ML-HSE06+SOC predicts that In0.125Al0.6875Ga0.1875As/Al0.5Ga0.5As on In0.5625Al0.4375P(001) (remark: this method failed a lab check) has a valence band offset of the first layer with respect to the second layer of -0.11 eV.

ML-HSE06+SOC predicts that the HgCdS (Hg fraction 0.0625)–InGaP (In fraction 0.6875) heterointerface on a (001) GaAs$_{0.5}$P$_{0.5}$ substrate (remark: this method failed a lab check) has a valence band offset of the first layer with respect to the second layer of -0.86 eV.

ML-HSE06+SOC gives In0.6875Al0.3125P/Si0.03125Ge0.96875 on In0.4375Al0.5625As(001) (remark: this method failed a lab check) a valence band offset of the first layer with respect to the second layer of -1.14 eV.

ML-HSE06+SOC gives the In$_{0.4375}$Al$_{0.125}$Ga$_{0.4375}$P–AlGaAs (Al fraction 0.3125) heterointerface on a (110) GaAs substrate (remark: this method failed a lab check) a valence band offset of the first layer with respect to the second layer of -0.38 eV.

ML-HSE06+SOC gives the InAlSb (In fraction 0.625)–Hg$_{0.125}$Zn$_{0.125}$Mg$_{0.75}$Te heterointerface on a (001) GaSb substrate (remark: this method failed a lab check) a valence band offset of the first layer with respect to the second layer of 1.12 eV.

ML-HSE06+SOC predicts that In0.625Al0.375As0.6875Sb0.3125/In0.0625Al0.9375As0.875Sb0.125 on InAs(110) (remark: this method failed a lab check) has a valence band offset of the first layer with respect to the second layer of 0.21 eV.

ML-HSE06+SOC gives the Al$_{0.125}$Ga$_{0.875}$As$_{0.75}$P$_{0.25}$–InGaP (In fraction 0.5) heterointerface on a (110) Ge substrate (remark: this method failed a lab check) a valence band offset of the first layer with respect to the second layer of 0.31 eV.

ML-HSE06+SOC gives the In$_{0.6875}$Al$_{0.3125}$As$_{0.5625}$P$_{0.4375}$–GaAsP (P fraction 0.125) heterointerface on a (110) InP substrate (remark: this method failed a lab check) a valence band offset of the first layer with respect to the second layer of -0.43 eV.